RhSbP in P21/c, (010) surface, from the bulk band edges | ML-HSE06 hybrid DFT | E_vac − E_VBM: 5.4 eV
rhombohedral CaIn2ZrO6 in R3, rhombohedral, (11-20) surface, from the bulk band edges | ML-r2SCAN meta-GGA | E_vac − E_VBM: 7.1 eV
PdS in P42/m, (101) surface, from the bulk band edges | ML-HSE06 hybrid DFT | E_vac − E_VBM: 6.2 eV
Sr3CaGe4P8 in P3, (0001) surface, from the bulk band edges | ML-HSE06 hybrid DFT | E_vac − E_VBM: 4.0 eV
monoclinic K4Na2TeO6 in P21/c, monoclinic, (100) surface, from the bulk band edges | ML-HSE06 hybrid DFT | E_vac − E_VBM: 3.7 eV
monoclinic CsOH in P21/c, monoclinic, (100) surface, from the bulk band edges | ML-r2SCAN meta-GGA | E_vac − E_VBM: 3.9 eV
Rb2InBr5 in I4mm, (103) surface, from the bulk band edges | ML-HSE06 hybrid DFT | E_vac − E_VBM: 7.2 eV
monoclinic Ba7CuRu16O48 in Cm, monoclinic, (10-1) surface, from the bulk band edges | ML-HSE06 hybrid DFT | E_vac − E_VBM: 6.5 eV